Estimates, from a fitted model

For each compound: ML-estimated bulk modulus B [GPa]; ML-estimated shear modulus [GPa]; ML-estimated Young's modulus [GPa]; ML-estimated volume per atom [Å³]; ML-estimated coefficient of thermal conductivity [W/m·K]
Li₉Si₄, 34.8 30.2 71 15.6 16.7
Hf₃Si₀.₂Ge₀.₈C₂, 192 124 300 14.5 24.8
CsPb₂I₅, 10.5 6.3 16 43 0.313
Sr3Cr6Ni7Pt8, 129 61 160 15.9 15.8
Ca₃Ga₅, 51 33.6 80 23 16.2
Co4Sb2O9, 169 64 170 11.0 5.5
Ba₃MgSb₂Cl₃F₁₅, 35.0 18.2 45 17.1 1.01
NaGdTe₂, 30.4 18.0 44 32 1.42
GeW₃, 289 148 370 15.2 32.8
K1.32Na0.68MgC2O6 (space group R-3m), 56 30.8 76 11.9 2.22
ZnVO₂, 174 78 200 10.1 6.4
N₄SiC₄, 44.2 20.8 54 16.4 21.3
CsO₁.₇₂₀₄S₀.₁₄₉₆, 23.5 6.8 18 23 0.63
CeRu₄Y₁₂, 56 24.8 66 27 1.01
tetragonal Te₃P₀.₇₈O₀.₂₂ (space group I4̄, tetragonal), 20.0 9.6 24 32 0.82
hexagonal Rb₃LaMn₃As₃O₁₅ (space group P6₃/m, hexagonal), 57 28.2 70 15.5 1.90